Crystal	Space group	Theory	Bulk modulus K [GPa]
Cd12 Na2 S13 Se2	P1, #1	ML-r2SCAN+rVV10	50.6